Learned estimates of DFT results for materials that may not exist (not first-principles results):

Crystal & Space group & Method & Phonon free energy at 100 K [meV per atom] \\
\hline
monoclinic CrReO$_{4}$ & P2/c, No. 13 & ML-r2SCAN+U & 75.3 \\
monoclinic AsOI$_{2}$ & C2/m, No. 12 & ML-r2SCAN+rVV10 & 23.4 \\